Estimated by a model fitted to DFT

The O vacancy directly beside a single N atom replacing O in monoclinic HfO2 was studied in estimated HSE06, where its energy gain upon N_O(-1) + v_O(-1) → N_O–v_O(-2) equals -0.17 eV. The first-neighbour pair formed by interstitial Fe and Re substituting for Al in α-Al2O3 was studied in ML-HSE06, where its binding energy (positive if they attract) (Fermi level at the conduction band's bottom) equals 1.36 eV. Within estimated HSE06, a single O interstitial paired with the Be-on-In substitution at nearest-neighbour distance in bixbyite In2O3 is found to have a binding energy when E_F lies at the conduction band's bottom of 0.53 eV. Within estimated HSE06, a complex of Al in place of one Zr atom and substitutional Ge on the Zr sublattice in zircon (ZrSiO4) is found to have a binding energy, neutral complex from neutral partners of 0.28 eV.